Surrogate-model predictions

ML-estimated HSE06 run on monoclinic ZrO2, P on Zr's site next to P on Zr's site finished: energy lowering upon pairing, P_Zr(-1) + P_Zr(+1) → P_Zr–P_Zr(0) = 1.43 eV
surrogate HSE06 run on beta-Ga2O3, complex of B at a Ga site and a Ni atom at an interstitial site finished: neutral complex dissociation energy = 0.71 eV
ML-predicted HSE06 run on fluorite CaF2, interstitial Na atom and the Al-on-Ca substitution on neighbouring sites finished: stabilization energy of the pair in Al_Ca(-1) + Na_i(0) → Al_Ca–Na_i(-1) = 1 eV
ML-estimated HSE06 run on wurtzite GaN, complex of a germanium atom occupying a gallium site and an O_i interstitial (remark: shallow levels aren't counted) finished: +1/-1 level relative to the VBM = 2.19 eV
ML-predicted HSE06 run on germanium, one F atom in an interstitial position and Ru on the Ge sublattice on neighbouring sites finished: pair binding energy (Ru_Ge(0) + F_i(-1) → Ru_Ge–F_i(-1)) = 0.46 eV
ML-r2SCAN run on Y2O3, substitutional Ti on the Y sublattice diffusing with a Y vacancy carrying total charge -4, bixbyite finished: long-range migration barrier = 2.56 eV
ML-estimated HSE06 run on monoclinic HfO2 [P21/c], F on O's site next to interstitial Li finished: pair binding energy (F_O(-1) + Li_i(-1) → F_O–Li_i(-2)) = 0.57 eV
ML-estimated r2SCAN run on WSe2, As in interstitial configuration, q = +1, bulk 2H finished: rate-limiting migration barrier = 0.97 eV
estimated HSE06 run on zinc-blende GaAs [F-43m], extra Mn atom between lattice sites as a nearest neighbour of Nb substituting for Ga (remark: shallow levels aren't counted) finished: ε(+2/+1) above the valence band maximum = 0.32 eV
ML-estimated HSE06 run on wurtzite AlN, Zr on the Al sublattice paired with As on the N sublattice at nearest-neighbour distance finished: binding energy (positive if they attract) (As_N(+1) + Zr_Al(+1) → As_N–Zr_Al(+2)) = -0.38 eV
ML-HSE06 run on 4H-SiC, Cr_C-N_i pair finished: reaction energy gain for Cr_C(0) + N_i(0) → Cr_C–N_i(0) = 1.21 eV
ML-HSE06 run on bulk 2H-WS2, substitutional Ti on the W site directly beside Ti on the W sublattice finished: charge-neutral pair binding energy = 0.08 eV
estimated r2SCAN run on zinc-blende ZnTe, diffusing Be interstitials with charge +2 finished: hopping barrier for long-range diffusion = 0.44 eV
ML-estimated r2SCAN run on SnO [P4/nmm], Ta in interstitial configuration with charge 0, tetragonal finished: rate-limiting migration barrier = 1.13 eV
ML-predicted HSE06 run on rhombohedral LaAlO3, Y on the La sublattice and one Cu atom in place of a host Al atom side by side finished: binding energy for Cu_Al(-2) + Y_La(0) → Cu_Al–Y_La(-2) = 0.11 eV
estimated HSE06 run on zinc-blende SiGe [F-43m], one Re atom in place of a host Si atom with substitutional Sb on the Si site as its nearest neighbour, an ordered alloy finished: binding energy (positive if they attract) (Fermi level at the valence band's top) = -0.34 eV
ML-estimated HSE06 run on diamond cubic Si [Fd-3m], extra, interstitial Cr atom paired with an extra, interstitial Li atom (remark: shallow levels aren't counted) finished: (+2/+1) level measured from the valence band maximum = 0.63 eV
ML-predicted HSE06 run on α-quartz SiO2, single O interstitial directly beside a single B atom replacing Si finished: stabilization energy of the pair in B_Si(0) + O_i(+1) → B_Si–O_i(+1) = 2.11 eV
ML-estimated HSE06 run on cubic ceria, vanadium in an interstitial position next to W replacing Ce (remark: shallow levels aren't counted) finished: charge-state transition level (+2/+1) referenced to the VBM = 2.64 eV
ML-estimated r2SCAN run on ZnO [P63mc], N migration by the interstitial mechanism, wurtzite, charge -1 finished: migration energy = 1.56 eV
ML-predicted HSE06 run on hexagonal BN, Ga_B-Ta_B pair finished: binding energy (positive if they attract) (Ga_B(0) + Ta_B(-1) → Ga_B–Ta_B(-1)) = 1.13 eV
ML-estimated HSE06 run on alpha-Al2O3, Zn on Al's site next to interstitial Cl finished: energy gain upon Zn_Al(+1) + Cl_i(+2) → Zn_Al–Cl_i(+3) = 0.18 eV
ML-estimated HSE06 run on zinc-blende BAs, nearest-neighbor pair of germanium at a boron site and an As_B substitution (remark: shallow levels aren't counted) finished: thermodynamic +3/+2 level above the valence band = 0.34 eV
ML-predicted HSE06 run on molybdenite (MoS2) [P63/mmc], nearest-neighbour pair of the Cl-on-S substitution and one La atom in place of a host Mo atom finished: binding energy (positive if they attract) (Fermi level at mid-gap) = 0.92 eV
estimated HSE06 run on rutile SnO2 [P42/mnm], K_Sn-Cl_i pair finished: binding energy for E_F pinned at the valence band's top = 0.55 eV
ML-predicted HSE06 run on Hf0.5Zr0.5O2 in hafnia's polar orthorhombic form, with Hf and Zr in alternate (001) planes, Zn-on-Zr substitution with Sr substituting for Zr as its nearest neighbour finished: binding energy for Sr_Zr(0) + Zn_Zr(0) → Sr_Zr–Zn_Zr(0) = 1.36 eV
ML-predicted HSE06 run on hexagonal La2O3 [P-3m1], nearest-neighbor pair of a manganese atom at an interstitial site and tantalum at a lanthanum site (remark: shallow levels aren't counted) finished: thermodynamic charge transition level (-1/-3) from the valence band = 5.09 eV
ML-estimated HSE06 run on rutile GeO2, complex of a K interstitial and an O interstitial finished: binding energy of the pair in charge state +1 = 0.36 eV
surrogate HSE06 run on diamond, one B atom in place of a host C atom with Cl substituting for C as its nearest neighbour finished: binding energy of the neutral pair = 5.85 eV
surrogate r2SCAN run on β-Si3N4, Ti on interstitial sites carrying total charge +4 finished: diffusion barrier = 0.62 eV
ML-estimated HSE run on IGZO (InGaZnO₄) [P2/m, monoclinic], vanadium interstitial defect adjacent to Ga on the Zn site, chemically ordered alloy (remark: shallow levels aren't counted) finished: (0/+) CTL above the VBM = 2.88 eV